Surrogate-model predictions for real and hypothetical materials (not first-principles results).

ML-r2SCAN+rVV10 run on 2L-ClO₃F (remark: this method failed a lab check) finished: work of separation = 0.150 J/m²
ML-r2SCAN+rVV10 run on 2L-InTe (remark: this method failed a lab check) finished: work of separation = 0.229 J/m²
ML-r2SCAN+rVV10 run on bilayer Cu2WS4 (remark: this method failed a lab check) finished: work of separation = 0.274 J/m²
ML-r2SCAN+rVV10 run on 2L-SnBi₂S₄ (remark: this method failed a lab check) finished: work of separation = 0.280 J/m²